Machine-learning estimates, not calculations

RbAu(110) on tetragonal GeO$_{2}$(110) was studied in ML-estimated r²SCAN+rVV10, where its work of separation W$_{sep}$ equals 0.66 J m⁻².
BAs(100) on Ag$_{3}$PS$_{4}$(100) was studied in ML-estimated r²SCAN+rVV10, where its work of separation W$_{sep}$ equals 1.42 J m⁻².
Within ML-estimated r²SCAN+rVV10, a film of Ni(001) on SiC(11$\bar{2}$0) (4H structure) (remark: this method failed its lab check) is found to have a work of separation W$_{sep}$ of 3.84 J m⁻².
ScAuSn(100) on Ba$_{2}$PCl(10$\bar{1}$4) was studied in ML-estimated r²SCAN+rVV10, where its work of separation W$_{sep}$ equals 1.25 J m⁻².
Zr$_{5}$Te$_{4}$(100) on YPtSb(110) was studied in ML-estimated r²SCAN+rVV10 (remark: this method failed a lab check: work of separation), where its work of separation W$_{sep}$ equals 0.78 J m⁻².
Ru$_{2}$B$_{3}$(10$\bar{1}$2) on PdCoO$_{2}$(01$\bar{1}$5) was studied in ML-estimated r²SCAN+rVV10, where its work of separation W$_{sep}$ equals 4.36 J m⁻².
Within ML-estimated r²SCAN+rVV10, TaSb$_{2}$(20$\bar{1}$) on Cu$_{2}$SnTe$_{3}$(010) is found to have a work of separation W$_{sep}$ of 0.65 J m⁻².
Within ML-estimated r²SCAN+rVV10, Fm-3m HfO2(110) on Fm-3m PbF2(110) is found to have a work of separation W$_{sep}$ of 1.24 J m⁻².
Within ML-estimated r²SCAN+rVV10, VTc(111) on Hf$_{3}$Te$_{2}$(001) is found to have a work of separation W$_{sep}$ of 1.96 J m⁻².
Within ML-estimated r²SCAN+rVV10, Pm-3m YbHg(110) on Fm-3m Cs2TeCl6(110) (remark: this method failed a lab check: work of separation) is found to have a work of separation W$_{sep}$ of 1.44 J m⁻².
Within ML-estimated r²SCAN+rVV10, BaO$_{2}$(001) on CaGeN$_{2}$(001) is found to have a work of separation W$_{sep}$ of 1.03 J m⁻².
Within ML-estimated r²SCAN+rVV10, Pmmn RuB2(001) on I4/mmm HfH2(112) is found to have a work of separation W$_{sep}$ of 3.26 J m⁻².
Within ML-estimated r²SCAN+rVV10, a film of Li(110) on B-terminated ZrB$_{2}$(0001) (aluminium diboride type) (remark: this method has passed no lab check, and failed one on pairs that react) is found to have a work of separation W$_{sep}$ of 4.38 J m⁻².
Within ML-estimated r²SCAN+rVV10, Ba$_{4}$Sb$_{2}$O(001) on ZnGa$_{2}$S$_{4}$(100) is found to have a work of separation W$_{sep}$ of 0.56 J m⁻².
Within ML-estimated r²SCAN+rVV10, RbLaSe$_{2}$(0001) on In$_{6}$S$_{7}$(001) is found to have a work of separation W$_{sep}$ of 0.24 J m⁻².
Within ML-estimated r²SCAN+rVV10, Cu$_{2}$GeTe$_{3}$(121) on CoSi(110) is found to have a work of separation W$_{sep}$ of 1.38 J m⁻².